Output of a DFT surrogate for known or invented materials (not simulated directly).

With ML-DFT (r2SCAN), we obtain for the (170) surface plane of In2 Rh1 Y1 (space group Cmcm, no. 63) a specific surface energy of 1.10 J m⁻².
With ML-r2SCAN+rVV10 with HSE06 band edges, we obtain for BaSrTi2O6(100) [perovskite (110)] on an OsO2(101) [P4_2/nmc] substrate, fit 2 a VBO (BaSrTi2O6 − OsO2) of -1.51 eV.
Calculations on SiO2(101) [P4_12_12] on a GeSb2Te4(0001) substrate with ML-r2SCAN+rVV10 with HSE06 band edges yield a VBO (SiO2 − GeSb2Te4) of -4.17 eV.
With ML-DFT (r2SCAN), we obtain for the (112) surface plane of Ca1 La5 Mg1 S8 (space group Immm, no. 71) a specific surface energy of 0.62 J m⁻².
With ML-DFT (r2SCAN), we obtain for Ca3 Ga2 O6 (space group Pnnm, no. 58) an ε_s of 12.7.
With ML-DFT (r2SCAN), we obtain for a LuAu/a-ZrO2 gate stack, interfacial oxygen 2 nm⁻² (remark: a learned potential made the glass) an unrelaxed W_ad of 4.20 J m⁻².
With ML-DFT (r2SCAN), we obtain for Ag1 Si2 Ti1 (space group P4/nmm, no. 129) an unscreened plasma frequency of 3.89 eV.
With an ML model of a learned potential, we obtain for glassy Ge26Se74 (at.%) a mass density of 3.88 g cm⁻³.
With ML-r2SCAN+D3, we obtain for glassy As40Sb6S54 (at.%) (remark: a learned potential made the glass) an energy of formation per atom of -0.07 eV/atom.
With ML-r2SCAN+rVV10, we obtain for monolayer InSe on HfSiS a work per unit area to rigidly separate the interface of 0.30 J m⁻².
With ML-r2SCAN and r2SCAN+rVV10, we obtain for As1 Hg1 O4 Tl2 (space group I-42m, no. 121) an electronic contribution to the dielectric constant of 5.24.
With ML-DFT (r2SCAN), we obtain for a neutral missing Cu atom in B1 Cu3 S4 (space group Pmn2_1, no. 31) (Cu-rich) a formation enthalpy of 1.32 eV.
Calculations on the (013) surface of SmHfF7 (space group P21) (from the bulk band edges) with ML-hybrid DFT (HSE06) (remark: 4f levels left out) yield an ionization potential (IP) of 11.55 eV.
With ML-r2SCAN+rVV10, we obtain for Pr2SnH30C23O14 (space group Pnma, no. 62) a modulus of rigidity of 9.6 GPa.
With ML-r2SCAN+rVV10, we obtain for the (10-14) surface of Ti3SiSe4 (space group R3m) a specific surface energy of 0.68 J m⁻².
Calculations on Bi1 In1 Sn2 (space group R3m, no. 160) with ML-r2SCAN+rVV10 yield a predicted energy band gap of 0.00 eV.